Machine-learning estimates, not calculations

We ran surrogate r2SCAN+rVV10 on Im-3m Ir3Ge7(100) on Pm-3m ThTe(100) and found that its W_sep is 3.57 J m⁻².
We ran surrogate r2SCAN+rVV10 on the cubic CsPbF3(100)/tetragonal FeF2(110) interface and found that its W_sep is 0.6 J m⁻².
When the interface between Ag(001) and NaCl(110) is calculated with surrogate r2SCAN+rVV10 (remark: this method failed a lab check: a work of adhesion's change between two substrates), the W_sep is 0.5 J m⁻².
When the hexagonal BN(0001)/orthorhombic AgCuS(001) interface is calculated with surrogate r2SCAN+rVV10, the W_sep is 0.34 J m⁻².
When the monoclinic Nb6C5(110)/face-centered cubic Al(100) interface is calculated with surrogate r2SCAN+rVV10, the W_sep is 3.01 J m⁻².
We ran surrogate r2SCAN+rVV10 on the interface between V(110) and TiSi-terminated Ti5Si3(0001) (remark: this method has passed no lab check, and failed one on pairs that react) and found that its W_sep is 4.47 J m⁻².
When Pb(001) on W2C(101) (ζ-Fe2N structure) is calculated with surrogate r2SCAN+rVV10 (remark: this method has passed no lab check, and failed one on pairs that react), the W_sep is 1.96 J m⁻².
We ran surrogate r2SCAN+rVV10 on Fm-3m ZrN(100) on I4/m Ti4O5(100) and found that its W_sep is 1.68 J m⁻².
When the rhombohedral Ni3C(10-14)/tetragonal BAsO4(100) interface is calculated with surrogate r2SCAN+rVV10 (remark: this method failed a lab check: work of separation), the W_sep is 1.98 J m⁻².
When Im-3m Mo(111) on R-3m Sb2Te3(0001) is calculated with surrogate r2SCAN+rVV10 (remark: this method failed a lab check: work of separation), the W_sep is 2.33 J m⁻².
We ran surrogate r2SCAN+rVV10 on the orthorhombic KAs(001)/orthorhombic Ca3SiO(001) interface and found that its W_sep is 0.65 J m⁻².
We ran surrogate r2SCAN+rVV10 on the orthorhombic TiSi(210)/orthorhombic LaBO3(101) interface (remark: this method failed a lab check: work of separation) and found that its W_sep is 1.09 J m⁻².
We ran surrogate r2SCAN+rVV10 on the cubic LaSb(100)/C11b TaNi2(112) interface and found that its W_sep is 2.43 J m⁻².
We ran surrogate r2SCAN+rVV10 on the hexagonal WC(10-10)/anti-ThCr2Si2-type La2BiO2(101) interface and found that its W_sep is 1.58 J m⁻².
When the cubic Si(100)/orthorhombic CaTiO3(100) interface is calculated with surrogate r2SCAN+rVV10, the W_sep is 1.46 J m⁻².
We ran surrogate r2SCAN+rVV10 on the hexagonal Cr2AlC(0001)/orthorhombic K2SO4(001) interface (remark: this method failed a lab check: work of separation) and found that its W_sep is 0.38 J m⁻².
We ran surrogate r2SCAN+rVV10 on the pyrite-type PdSb2(100)/MgCu2-type HfMo2(111) interface and found that its W_sep is 3.34 J m⁻².
When the 4H-CdBr2(0001) [4H polytype]/trigonal Nd2O2Se(0001) interface is calculated with surrogate r2SCAN+rVV10, the W_sep is 0.47 J m⁻².
When the cubic C(111)/tetragonal MnF2(100) interface is calculated with surrogate r2SCAN+rVV10, the W_sep is 0.96 J m⁻².
When the B2 NdHg(110)/cubic MgAu(111) interface is calculated with surrogate r2SCAN+rVV10, the W_sep is 1.94 J m⁻².
We ran surrogate r2SCAN+rVV10 on the trigonal La2O2S(01-11)/trigonal La2O2Se(01-11) interface and found that its W_sep is 1.45 J m⁻².
When the trigonal Ti6O(0001)/hexagonal MoC(11-20) interface is calculated with surrogate r2SCAN+rVV10, the W_sep is 6.04 J m⁻².
We ran surrogate r2SCAN+rVV10 on Pm-3m YPt3(111) on Pm-3m LaCd(111) and found that its W_sep is 3.5 J m⁻².
When the body-centered cubic W(110)/tetragonal YSi2(101) interface is calculated with surrogate r2SCAN+rVV10, the W_sep is 3.68 J m⁻².
We ran surrogate r2SCAN+rVV10 on I4/mmm Ba2ZrS4(001) on Pa-3 MgTe2(100) and found that its W_sep is 0.61 J m⁻².
When Pm-3m PrCd(100) on P63/mmc MoS2(0001) is calculated with surrogate r2SCAN+rVV10 (remark: this method failed a lab check: work of separation), the W_sep is 1.53 J m⁻².
When the cubic La(100)/rhombohedral BaSnF6(10-10) interface is calculated with surrogate r2SCAN+rVV10 (remark: this method failed a lab check: work of separation), the W_sep is 2.82 J m⁻².
When Fm-3m NaI(100) on P63mc BeO(11-20) is calculated with surrogate r2SCAN+rVV10, the W_sep is 0.29 J m⁻².
We ran surrogate r2SCAN+rVV10 on the trigonal NiTe2(0001)/monoclinic Gd3BiO3(20-1) interface (remark: this method failed a lab check: work of separation) and found that its W_sep is 1.33 J m⁻².
We ran surrogate r2SCAN+rVV10 on Fm-3m Cu(100) on P-3m1 MgBr2(0001) (remark: this method failed a lab check: work of separation) and found that its W_sep is 0.3 J m⁻².
When the interface between NiAl(110) and LiTaO3(10−10) is calculated with surrogate r2SCAN+rVV10 (remark: this method failed a lab check: a work of adhesion's change between two substrates), the W_sep is 1.02 J m⁻².
We ran surrogate r2SCAN+rVV10 on the orthorhombic PtGe(001)/cubic YIr2(100) interface and found that its W_sep is 3.2 J m⁻².